Surrogate-model predictions

With ML-estimated HSE06, we obtain for one Ca atom in place of a host Hf atom with As substituting for O as its nearest neighbour in monoclinic HfO2 a reaction energy gain for As_O(+5) + Ca_Hf(-2) → As_O–Ca_Hf(+3) of 3.19 eV.